Surrogate-model predictions

| Formula | Space group | System | Method | Result |
|---|---|---|---|---|
| bixbyite indium(III) oxide | - | calcium–hydrogen complex (Ca_In–Hᵢ) | ML-estimated HSE | association energy (positive if bound) for Fermi level in the middle of the gap 0.74 eV |
| IGZO | P2/m | diffusion of interstitial manganese, ordered crystalline, charge state +4 | surrogate HSE | migration barrier 1.38 eV |